CdIn2Te2Se2 (space group P1, no. 1) by ML-r²SCAN and r²SCAN+rVV10 → ε(0) 10.9
Ba2FeH6 (space group Fm-3m, no. 225) by ML-r²SCAN+U and HSE06 → ε(0) 10.4
silver(I) bromide (space group P6_3mc, no. 186) by ML-DFT-r2SCAN → ε(0) 6.16
Ba6Na9Sc3I2O20 (space group P-1) by ML-r²SCAN0 → ε(0) 15.6